However they are worded, all statements below give machine-learned estimates of the named method's results, not calculations or measurements. Some random noise has been added.

Evaluating the separation energy per unit area (after relaxation, impurity kept on the side that minimizes the energy) for CoAl(110) on WSi-terminated W5Si3(110) with a sheet density of 9.7e14 N atoms per cm² between them (remark: this method has passed no lab check, and failed one on pairs that react) with surrogate r2SCAN+rVV10 gives about 2.59 J/m².
Next is a film of Re(0001) on AlN(11-20) with 8.7 B atoms per square nanometre at the interface (remark: this method failed its lab check), where surrogate r2SCAN+rVV10 puts the separation energy per unit area (after relaxation, impurity kept on the side that minimizes the energy) at 3.5 J/m².
Surrogate r2SCAN+rVV10 | an interface holding a sheet density of 2.8e14 S atoms per cm² between Pt(111) and rutile-type GeO2(110) (remark: this method failed a lab check: a work of adhesion's change between two substrates) | interfacial work of separation | 0.7 J/m²
Property: work of separation (relaxed, with the impurity staying on whichever surface gives the lower energy); system: Na(110)/OsB2(110) with H at a coverage of 1.11 ML between film and substrate (remark: this method has passed no lab check, and failed one on pairs that react); surrogate r2SCAN+rVV10 value: 1.63 J/m².
We report the surrogate r2SCAN work of adhesion (energy per area to part the interface into relaxed surfaces, leaving the impurity where the energy is lower) for the Pd(001)/Pd-terminated PdCoO2(0001) interface after the addition of 12.2 S atoms per square nanometre (remark: not checked against measurements) as 1.65 J/m².
Density functional theory with surrogate r2SCAN puts the work of separation (relaxed separated slabs minus the joined interface, per unit area, with the impurity on its preferred side) for the Fe(110)/HfC(001) stack with 2.7e14 atoms/cm² of F between the layers (remark: not checked against measurements) at about 2.6 J/m².
Surrogate r2SCAN+rVV10 predicts the work of separation for V(110) deposited over Si at a coverage of 0.12 ML on YOF(0001) (remark: this method failed a lab check: a work of adhesion's change between two substrates) to be 0.82 J/m².
Estimated relaxed adhesion energy (work per area to split the interface, minimized over which surface keeps the impurity) for Ir(111) on Na2O(111) with Ti at a dose of 7.7e14 cm^-2 between them (remark: this method failed a lab check: a work of adhesion's change between two substrates) (surrogate r2SCAN+rVV10): about 1.7 J/m².
For Re(0001) bonded to Ta-terminated Ta2B(001) with Cl at 0.80 monolayer coverage in between (remark: this method has passed no lab check, and failed one on pairs that react), the surrogate r2SCAN+rVV10 relaxed work of adhesion is 0.82 J/m².
The table lists the surrogate r2SCAN+rVV10 work of separation after relaxation for Na(110) bonded to BaO(001) with C at 11.5 atoms per nm² in between (remark: this method failed a lab check: a work of adhesion's change between two substrates) as 0.3 J/m².
